We used a machine-learned model to estimate what the named method would give for every value below; these are not calculations or measurements. Some random noise has been added.

System: the nearest-neighbour configuration of an extra C atom between lattice sites and the Zr_Ge substitutional defect in GeO2 (P42/mnm); functional: ML-predicted HSE06; binding energy (drop in energy from two distant neutral defects to one neutral pair): about -0.2 eV.
The table lists the ML-predicted r2SCAN relaxed film-substrate work of separation for the Mo(110)/TaN-ended Ta2N(11-21) (ε-Fe2N structure) junction incorporating 1.4e15 atoms/cm² of Ti (remark: not checked against measurements) as about 4.4 J/m².
The value we adopt for the ML-predicted HSE06 neutral complex binding energy of one B atom in an interstitial position in the first coordination shell of F at an interstitial site in 3C-SiC is 2.24 eV.
Density functional theory with ML-predicted HSE06 puts the binding energy (energy released when two neutral defects form a neutral pair) for a defect pair in monolayer MoSe2 with a single Ru atom replacing Mo next to the Sb-on-Se substitution at 1.11 eV.
In this work, the pair stabilization energy (energy saved by combining two neutral defects into a neutral complex) for As at a site normally held by O immediately neighbouring an extra Na atom between lattice sites in InGaZnO4 (P2/m) at the ML-predicted HSE06 level is 1.3 eV.
Applied to a pair of adjacent defects in Hf0.5Zr0.5O2 in hafnia's polar orthorhombic form, with Hf and Zr in alternate (001) planes comprising an extra Zn atom between lattice sites and the Li-on-Zr substitution (remark: all defects neutral), ML-predicted HSE06 gives the defect-defect binding energy as 7.0 eV.
Based on ML-predicted HSE06, the neutral complex binding energy for Y on the Zn sublattice with the Ta_i defect as its nearest neighbour in ZnS (F-43m) is estimated at 0.3 eV.
In ML-predicted r2SCAN+rVV10, the relaxed separation work (lower of the values for leaving the impurity on the film or on the substrate) associated with the interface between Ni(111) and Ga2O3(0001) (corundum structure) containing H at a coverage of 1/2 ML (remark: this method failed a lab check: a work of adhesion's change between two substrates) is 1.1 J/m².
Here the relaxed adhesion energy (work per area to split the interface, minimized over which surface keeps the impurity) for Al3Sc(111)/B-ended aluminium diboride-type HfB2(0001) with an amount of Ti equivalent to 0.62 ML between film and substrate (remark: this method has passed no lab check, and failed one on pairs that react) is given by ML-predicted r2SCAN+rVV10 as about 4.00 J/m².
ML-predicted r2SCAN predicts the segregation energy for B at a site normally held by Si sitting between the YRh2 film and the Si(001) surface (remark: an idealized interface) to be -0.7 eV.
Modelling the Pb(001)/Al-ended Ti2AlN(0001) (211 MAX structure) junction incorporating Cl at a coverage of 0.64 ML (remark: this method has passed no lab check, and failed one on pairs that react) with ML-predicted r2SCAN+rVV10, one finds that the work of adhesion (energy per area to part the interface into relaxed surfaces, leaving the impurity where the energy is lower) is 0.5 J/m2.
Density functional theory with ML-predicted r2SCAN puts the segregation energy (energy change on moving the dopant from inside the semiconductor to its most stable interface site) for a single Sc interstitial located at the Si(001)/amorphous Ga0.7La0.3O1.5 boundary (remark: an idealized interface; a learned potential made the glass) at -4.59 eV.
In the case of a pair of adjacent defects in Si3N4 (P63/m) comprising Ti at an interstitial site and C occupying one N site, the pair binding strength (energy by which the neutral pair lies below its separate neutral constituents) from ML-predicted HSE06 is about 4.7 eV.
For rock salt-type NbN(110) covered first with H at 0.83 monolayer coverage and then with W(110) (remark: not checked against measurements), ML-predicted r2SCAN gives the relaxed work of separation (cost per unit area of detaching the film, with the impurity on the more favourable face) as 2.33 J/m2.
The ML-predicted r2SCAN data give the segregation energy (dopant energy at the best interface site minus that inside the semiconductor) for Cl at an interstitial site at the interface that Ge(111) forms with Hf5Ge3 (remark: an idealized interface) as -3.81 eV.
For reference, the ML-predicted r2SCAN dopant segregation energy (positive if the dopant prefers the semiconductor interior to every interface site) for the ErAu (relaxed from COD 1510124)/Si(111) heterointerface hosting Ag at an interstitial site (remark: an idealized interface) is about -1.77 eV.
In this work, the binding energy (cost of moving the two defects far apart, all species neutral) for F occupying one Si site immediately neighbouring an interstitial Co atom in silicon at the ML-predicted HSE06 level is about 3.0 eV.
